Surrogate-model predictions

monoclinic HfO2 (P21/c), Sn replacing a Hf atom paired with a Hf atom at an interstitial site | ML-HSE06 (remark: shallow levels aren't counted) | +4/+2 thermodynamic level (from VBM) 3.01 eV